Tm₂GeTe₄ (P2/c) by ML-r²SCAN+rVV10 -> conduction-band effective mass 0.37 m_e
C₁₃H₁₁ClN₂O (P1̄) by ML-r²SCAN+rVV10 -> conduction-band effective mass 6.3 m_e
C₈H₁₆N₂O₆Zn (P2₁/c) by ML-r²SCAN+rVV10 -> conduction-band effective mass 7.9 m_e
CeYH₂Se₂ (P6̄m2) by ML-r²SCAN -> conduction-band effective mass 1.80 m_e
Zn₂BaRb₂S₄ (C2/m) by ML-r²SCAN+rVV10 -> conduction-band effective mass 0.36 m_e
UKCsCl₆ (P3̄1c) by ML-r²SCAN+U+rVV10 -> conduction-band effective mass 42 m_e
K2ZrF6 (P-4m2) by ML-r²SCAN -> conduction-band effective mass 9.7 m_e
Ba3Sb2O8 (R-3m) by ML-r²SCAN -> conduction-band effective mass 0.42 m_e
Ag₄HfTe₈O₂₄ (P1) by ML-r²SCAN+rVV10 -> conduction-band effective mass 1.37 m_e
BiRbAg₂Br₆ (C2) by ML-r²SCAN+rVV10 -> conduction-band effective mass 0.79 m_e
Ag₃SO₄F (P4̄3m) by ML-r²SCAN -> conduction-band effective mass 0.42 m_e
Hg₂Rb₃F₇ (I4/mmm) by ML-r²SCAN -> conduction-band effective mass 0.56 m_e
Rb3ZnNi2F9 (P-3m1) by ML-r²SCAN+U -> conduction-band effective mass 8.9 m_e
PoTeSe (P3̄m1) by ML-r²SCAN -> conduction-band effective mass 0.113 m_e
K3Li3Nd2Sb4O12 (P-3) by ML-r²SCAN -> conduction-band effective mass 1.07 m_e
AgLaCd₂F₈ (I4/mmm) by ML-r²SCAN -> conduction-band effective mass 0.51 m_e
TlCs₂Br₃ (C2/m) by ML-r²SCAN+rVV10 -> conduction-band effective mass 0.74 m_e
Sn2MgCl6 (P21/c) by ML-r²SCAN+U+rVV10 -> conduction-band effective mass 1.31 m_e
Zn₅BaAs₄ (P3̄m1) by ML-r²SCAN -> conduction-band effective mass 0.245 m_e
CoFeZn₅Si₂O₁₁ (Cc) by ML-r²SCAN+U -> conduction-band effective mass 0.40 m_e
Ga₇Cr₈TlCl₄₈ (Pm) by ML-r²SCAN+U -> conduction-band effective mass 19.8 m_e
AcCs₃F₆ (P2₁/c) by ML-r²SCAN -> conduction-band effective mass 0.49 m_e
RbSCl₂ (C2) by ML-r²SCAN+rVV10 -> conduction-band effective mass 1.89 m_e
PuCa₃Na₂S₆ (C2/m) by ML-r²SCAN -> conduction-band effective mass 13.7 m_e